Approximate values from a learned model for possibly hypothetical materials (not simulated directly)

Formula  Space group  System  Functional  Remark  Result
amorphous Si92Be8 oxynitride with 28% N  -  -  ML-DFT-HSE06  a learned potential made the glass  estimated energy gap including band tails 4.75 eV
Al21Sb12Zn67 amorphous alloy  -  -  ML-r2SCAN with HSE06's shift  a learned potential made the glass; this method failed a lab check  estimated Tauc optical gap 1.67 eV
Ta3MnRu4  P4/mmm, tetragonal  -  ML-DFT-r2SCAN  -  formation energy -0.42 eV atom⁻¹
Co65P15Ta20 amorphous alloy  -  -  ML-DFT-r2SCAN  a learned potential made the glass; the modulus is about 15% above a fully relaxed glass's  Young's modulus E 181 GPa
ZnSnP2  I-42d  Al on Sn's site  an ML model of the study of a defect (r2SCAN, against HSE06's band edges)  further charges may be stable  energy of formation of the defect with the Fermi energy at the gap centre, in the growth limit that favours it -0.03 eV
MgSnTe2  R-3m, rhombohedral  -  ML-r2SCAN+rVV10  -  CBM effective mass 0.226 m0
Hf2TiPd4Sb4  Pm  -  ML-DFT-r2SCAN  -  elastic shear modulus 41.4 GPa
Li2Ti6O13 (lithium hexatitanate)  C2/m, monoclinic  substitutional chlorine on the oxygen site  ML-DFT-HSE06  further charges may be stable  (+/0) thermodynamic transition level above the valence band edge 3.94 eV
ordered Mg0.25Zn0.75O  Fm-3m, cubic  -  ML-r2SCAN+U  without LO-TO splitting  highest phonon wavenumber at q = 0 (without LO–TO splitting) 513 1/cm
SrZr0.75Sn0.25O3/SrZrO3 on SrHfO3(001)  -  -  an ML model of a dielectric-dependent hybrid + spin-orbit coupling  this method failed a lab check  ΔEv (SrZr0.75Sn0.25O3 relative to SrZrO3) -0.04 eV
Cd3O2  Cc, monoclinic  -  ML-DFT-HSE06  -  high-frequency dielectric constant 7.96
interface of LaScO3 with LaGa0.5Sc0.5O3 grown on PbTiO3(001)  -  -  an ML model of a dielectric-dependent hybrid + spin-orbit coupling  this method failed a lab check  ΔEv (LaScO3 relative to LaGa0.5Sc0.5O3) 0.08 eV
Cu3(SeO3)2Br2  P-1  -  ML-DFT-HSE06  -  estimated Eg 2.73 eV
Li2NiBr6  P-1, triclinic  -  ML-DFT-r2SCAN  -  estimated Eg 0.42 eV
Mo(110) on Sr-terminated SrSnO3(010)  -  -  ML-r2SCAN+rVV10  this method failed a lab check  ideal work of separation 1.14 J/m^2
La4Ti3O12  P-3, trigonal  -  ML-DFT-r2SCAN  -  bulk modulus B 157 GPa
P63/mmc Ti2AlN(0001) on F-43m CdTe(110)  -  -  ML-r2SCAN+rVV10 with HSE06 band edges  this method failed a lab check  n-type SBH -0.16 eV
(110) Be2Si9Se20 surface  I-42m, tetragonal  -  ML-DFT-r2SCAN  -  E_surf 0.12 J/m^2
Li6VO5Cl  F-43m  -  ML-DFT-r2SCAN  -  static dielectric constant κ 6.8
(331) ScTiMnAl surface  P-43m, cubic  -  ML-DFT-r2SCAN  -  workfunction 3.57 eV
Y2Rh3Pt3B4  P6/mmm  -  ML-DFT-r2SCAN  -  elastic shear modulus 104 GPa
Ba6SrMgTe8  C2, monoclinic  carriers: holes  ML-HSE06 with spin-orbit coupling where it matters, averaged at 300 K, over all directions  -  avg. mh* at the HSE06 level 0.76 m0
interface of ZnCdSe (Zn content 87.5%) with Zn0.625Cd0.3125Mg0.0625Se grown on InP(001)  -  -  ML-HSE06 + spin-orbit coupling  this method failed a lab check  ΔEv (Zn0.875Cd0.125Se relative to Zn0.625Cd0.3125Mg0.0625Se) 0.11 eV
Cu2ZnGeSe2S2  Pmn21, orthorhombic  substitutional lithium on the zinc site  ML-DFT-HSE06  further charges may be stable  (0/-) thermodynamic transition level above the valence band edge 0.07 eV
(10-16) PtHfSe4 surface  P-3m1, trigonal  -  ML-r2SCAN+rVV10  -  E_surf 0.63 J/m^2
V2Ga5 on Si(110), with segregated Sc  -  -  ML-DFT-r2SCAN  -  specific interfacial energy 0.50 J/m^2
Ca3O2Br2  I422, tetragonal  -  ML-r2SCAN+rVV10  -  estimated Eg 4.37 eV
Sr (strontium)  P63/mmc, hexagonal  Fe at infinite dilution  ML-DFT-r2SCAN  -  enthalpy of dissolution of the solute from its elemental form 1.64 eV
GeW7O20  Pbcn, orthorhombic  -  ML-r2SCAN+U  -  elastic shear modulus 85 GPa
orthoenstatite-type magnesium metagermanate  -  substitutional aluminum on the germanium site, in the growth that favours it most  ML-r2SCAN with HSE06 band edges  further charges may be stable  defect formation energy at mid-gap 0.89 eV
interface of AlGaSb (Al content 81.25%) with InAsP (P content 37.5%) grown on AlAs0.0625Sb0.9375(001)  -  -  ML-HSE06 + spin-orbit coupling  this method failed a lab check  ΔEv (Al0.8125Ga0.1875Sb relative to InAs0.625P0.375) 0.29 eV
interface of β-AlIn0.5Ga0.5O3 with β-(Al0.75In0.25)2O3 grown on β-Al0.5Ga1.5O3(010)  -  -  an ML model of a dielectric-dependent hybrid + spin-orbit coupling  this method failed a lab check  ΔEc (β-Al1.5In0.5O3 relative to β-AlIn0.5Ga0.5O3) 0.83 eV